None of the values below was calculated or measured; each is a machine-learned estimate of what the named method would yield. Some random noise has been added.

The ML-HSE binding energy Eb (energy released on pairing) for neutral pair from neutral constituents for a Ge–Y defect pair (Ge_{Si}–Y_{Si}) in elemental silicon-I is 0.3 eV.
The ML-HSE functional places the pairing energy (neutral defects, isolated defects minus complex) for a Ti_i-Ta_i pair in diamond cubic silicon at 1.4 eV.
The binding energy for neutral pair from neutral constituents (energy cost of separating the pair) for a vacancy on the carbon sublattice adjacent to a lanthanum substitutional on silicon in 4H-CSi (P63mc, hexagonal), according to ML-HSE, is about 5.2 eV.
Modelling Bi on Te's site next to Br on Te's site in zinc-blende CdTe (F-43m) with ML-HSE, one finds that the binding energy (positive if they attract) (between neutral defects) is 1.4 eV.
Note that the ML-HSE E_bind for neutral defects (energy cost of separating the pair) for a nearest-neighbor Agᵢ–Nb_Si pair in hafnon (hafnium orthosilicate) is 0.4 eV.
What does ML-r²SCAN+rVV10 give for the relaxed film-substrate work of separation of an interface holding 13.8 atoms/nm² of hydrogen between Sb (0001) and W2B (101) (CuAl2 structure) (remark: this method has passed no lab check, and failed one on pairs that react)? 0.8 J/m2.
The ML-r²SCAN value of the segregation energy (dopant energy at the best interface site minus that inside the semiconductor) for nitrogen at an interstitial site at the boundary between Si (110) and a film of MoN (remark: an idealized interface) is -2.15 eV.
Here the interstitial trapping energy (energy before capture minus energy after, neutral charge states throughout) for the complex formed when silver at an interstitial site joins the TeV cluster in diamond-cubic Ge is given by ML-HSE as 3.0 eV.
Result for an overlayer of Pt (001) on RuO2 (110) (rutile structure) with zirconium at 0.62 monolayer coverage at the buried interface (remark: not checked against measurements), ML-r²SCAN level, work of adhesion (energy per area to part the interface into relaxed surfaces, leaving the impurity where the energy is lower): about 2.4 J/m2.
